Estimates, from a fitted model

# ML-estimated band gap [eV]; ML-estimated highest zone-center phonon frequency [cm^-1]; ML-estimated bulk modulus [GPa]
Rb2IrO3: 0.54 657 46.8
SrGa2SiS6: 3.64 550 45.9
Al0.9Ga0.1Sb0.467As0.533 (space group F-43m): 1.57 378 66
Cs2Ti3O7: 3.60 897 67
Ca0.9Sr0.1Se: 3.92 221 52
Ag0.6Tl1.4WSe4: 1.38 300 22.7
KHgCl3: 3.77 279 20.9
Cu0.9Sn0.1SO4: 2.88 1235 48.6
CsAsO2 (caesium metaarsenite): 4.01 778 20.1
K4Rh(GeSe3)2: 1.72 333 19.7
WO2.6F0.4: 3.41 1063 120
Zn0.75Mn0.25SiN2 (space group Pna21): 3.97 976 194
Mg0.99Al0.01S: 5.47 263 77
Y0.392Lu0.588Ta0.0008VBi0.0192O4: 3.57 902 139
TlZn3Si3Sb7: 0.69 375 56
Mg0.94C0.06TiN2: 2.18 859 164